Neural-network predictions for materials that may not exist (not calculations)

ML-DFT (r2SCAN) gives a single Pd ↔ Pu site swap in Pd3Pu (No. 221) (charge: 0) a total energy change on exchanging the positions of two nearby atoms of 2.56 eV.
ML-hybrid DFT (HSE06) predicts that RaVF5 (C2/c) has a predicted band gap of 3.74 eV.